Compound & Method & Electron barrier [eV] \\
\hline
Cu$_3$Au(111) on top of YF$_3$(010) (β-YF3 type) & ML-r²SCAN+rVV10 with HSE06 band edges & 4.10 \\
Pb(111) on top of Li$_2$SiO$_3$(100) (lithium metasilicate type) & ML-r²SCAN+rVV10 with HSE06 band edges & 3.55 \\
Re(0001) on PbO(001) (litharge structure) & ML-r²SCAN+rVV10 with HSE06 band edges & 0.61 \\
Ag(001) on top of LiCl(001) (rock salt type) & ML-r²SCAN+rVV10 with HSE06 band edges & 3.64 \\
Ir(001) on top of In$_2$O$_3$(01$\bar{1}$2) (corundum structure) & ML-r²SCAN+rVV10 with HSE06 band edges & 0.01 \\
TiN(001) on top of Li$_2$O(110) (antifluorite type) & ML-r²SCAN+rVV10 with HSE06 band edges & 2.65 \\
TiAl(101) on top of ZnTiO$_3$(0001) (ilmenite type) & ML-r²SCAN+rVV10 with HSE06 band edges & 0.84 \\
TiAl(101) on top of Nb$_2$O$_5$(100) (B-type pentoxide type) & ML-r²SCAN+rVV10 with HSE06 band edges & 0.33 \\
TiN(001) on top of BaWO$_4$(001) (scheelite type) & ML-r²SCAN+rVV10 with HSE06 band edges & 1.02 \\
TiAl(101) on top of La-terminated La$_2$SiO$_5$(010) (X1 oxyorthosilicate type) & ML-r²SCAN+rVV10 with HSE06 band edges & 1.69 \\
Cd(0001) on top of NaF(001) (rock salt type) & ML-r²SCAN+rVV10 with HSE06 band edges & 3.68 \\
Be(0001) on top of BiOCl(001) (matlockite type) & ML-r²SCAN+rVV10 with HSE06 band edges & 0.77 \\
Ir(111) on top of LaAlO$_3$(10$\bar{1}$4) (rhombohedral perovskite type) & ML-r²SCAN+rVV10 with HSE06 band edges & 2.15 \\
Cu(001) on top of Ca-terminated CaZrO$_3$(010) (orthorhombic perovskite type) & ML-r²SCAN+rVV10 with HSE06 band edges & 1.98 \\
Nb(110) on top of TeO$_2$(100) (paratellurite type) & ML-r²SCAN+rVV10 with HSE06 band edges & 1.78 \\
Rh(001) on top of In$_2$O$_3$(110) (bixbyite structure) & ML-r²SCAN+rVV10 with HSE06 band edges & 0.00 \\
W(110) on top of ZrO$_2$(111) (baddeleyite structure) & ML-r²SCAN+rVV10 with HSE06 band edges & 1.30 \\
Ru(0001) on SiC(110) (zinc blende structure) & ML-r²SCAN+rVV10 with HSE06 band edges & 0.75 \\
Zr(0001) on top of Li$_2$O(110) (antifluorite type) & ML-r²SCAN+rVV10 with HSE06 band edges & 2.45 \\
Sr(111) on top of TiO2-terminated SrTiO$_3$(001) (cubic perovskite type) & ML-r²SCAN+rVV10 with HSE06 band edges & -0.12 \\
Pt(001) on Cu2O(111) (cuprite structure) & ML-r²SCAN+rVV10 with HSE06 band edges & 1.20 \\
Pd(001) on BaWO4(001) (scheelite structure) & ML-r²SCAN+rVV10 with HSE06 band edges & 2.56 \\
Ga(010) on top of Li$_2$O(111) (antifluorite type) & ML-r²SCAN+rVV10 with HSE06 band edges & 5.30 \\
CuAu(101) on top of Mg-terminated KMgF$_3$(001) (cubic perovskite type) & ML-r²SCAN+rVV10 with HSE06 band edges & 4.99 \\